Surrogate-model predictions

| Crystal | Method | Work of interfacial separation [J/m²] |
|---|---|---|
| ZrTe₅(010) covered by Ta₂Ni(101) | estimated r2SCAN+rVV10 | 2.31 |